Output of a DFT surrogate for materials that may not exist

We ran ML-r2SCAN on tetragonal Zr2Fe3Ni4Pd in No. 129 and found that its reflectance at a wavelength of 450 nm is 56.2 %. When Ti15Nb5Zn4Ir16 in P-421m is calculated with ML-r2SCAN, the reflectance at a wavelength of 450 nm is 54.1 %. When monoclinic Hf8Zr3ScZn4N4 in No. 12 is calculated with ML-r2SCAN, the reflectance at a wavelength of 450 nm is 49.5 %. When monoclinic PdCd2 in No. 12 is calculated with ML-r2SCAN, the reflectance at a wavelength of 450 nm is 50.2 %. We ran ML-r2SCAN on monoclinic TiCd6Ag2Ge4Ru6 in No. 8 and found that its reflectance at a wavelength of 450 nm is 49.6 %. When tetragonal SrPd2InAl in No. 129 is calculated with ML-r2SCAN, the reflectance at a wavelength of 450 nm is 55.3 %. When tetragonal Ca4ZrGe6Ir8Rh in No. 115 is calculated with ML-r2SCAN, the reflectance at a wavelength of 450 nm is 45.8 %. When tetragonal LiRu2B2 in No. 127 is calculated with ML-r2SCAN, the reflectance at a wavelength of 450 nm is 46.9 %. We ran ML-r2SCAN on hexagonal NiCoW in No. 194 and found that its reflectance at a wavelength of 450 nm is 58.1 %. We ran ML-r2SCAN on Ag2PdSn in Cm and found that its reflectance at a wavelength of 450 nm is 53.0 %. When LaPtGaSi in Cmcm is calculated with ML-r2SCAN, the reflectance at a wavelength of 450 nm is 43.6 %. We ran ML-r2SCAN on Y2Zn12B2Ir17Au3 in I4/m and found that its reflectance at a wavelength of 450 nm is 50.4 %. When tetragonal LaRu2RhC in No. 123 is calculated with ML-r2SCAN, the reflectance at a wavelength of 450 nm is 49.7 %. We ran ML-r2SCAN on monoclinic Ca2Ge4Ir6Pd9 in No. 12 and found that its reflectance at a wavelength of 450 nm is 54.1 %. When La3AuIn2 in P-3m1 is calculated with ML-r2SCAN, the reflectance at a wavelength of 450 nm is 57.0 %. We ran ML-r2SCAN on Ca3YIn8 in P3m1 and found that its reflectance at a wavelength of 450 nm is 61.9 %.